BaY2O2 (space group I4/mmm), neutral O monovacancy, O-rich by ML-r2SCAN+rVV10 => formation energy 6.92 eV